# Output of a DFT surrogate

## (Ho,Lu)O_x-inserted amorphous SiO2/HfO2 (inserted cations: 75% Ho, 25% Lu)
ML-r2SCAN meta-GGA results
remark: a learned potential made the glass; this method failed a lab check; the HfO2 is largely crystalline
ΔV_T: -0.314 V

## (Be,Ge)O_x-inserted amorphous SiO2/HfO2 (inserted cations: 50% Be, 50% Ge)
ML-r2SCAN meta-GGA results
remark: a learned potential made the glass; this method failed a lab check; the HfO2 is largely crystalline
ΔV_T: 0.089 V

## amorphous SiO2/HfO2 with an oxide layer of 75% Y and 25% Li
ML-r2SCAN meta-GGA results
remark: a learned potential made the glass; this method failed a lab check; the HfO2 is largely crystalline
ΔV_T: -0.562 V

## amorphous SiO2/HfO2 with an oxide layer of 75% Pb and 25% Sn
ML-r2SCAN meta-GGA results
remark: a learned potential made the glass; this method failed a lab check; the HfO2 is largely crystalline
ΔV_T: -0.720 V

## (Bi,La)O_x-inserted amorphous SiO2/HfO2 (inserted cations: 75% Bi, 25% La)
ML-r2SCAN meta-GGA results
remark: a learned potential made the glass; this method failed a lab check; the HfO2 is largely crystalline
ΔV_T: -0.712 V

## (Lu,V)O_x-inserted amorphous SiO2/HfO2 (inserted cations: 50% Lu, 50% V)
ML-r2SCAN meta-GGA results
remark: a learned potential made the glass; this method failed a lab check; the HfO2 is largely crystalline
ΔV_T: -0.120 V

## (Mo,Pa)O_x-inserted amorphous SiO2/HfO2 (inserted cations: 75% Mo, 25% Pa)
ML-r2SCAN meta-GGA results
remark: a learned potential made the glass; this method failed a lab check; the HfO2 is largely crystalline
ΔV_T: -0.256 V

## amorphous SiO2/HfO2 with an oxide layer of 75% W and 25% P
ML-r2SCAN meta-GGA results
remark: a learned potential made the glass; this method failed a lab check; the HfO2 is largely crystalline
ΔV_T: -0.269 V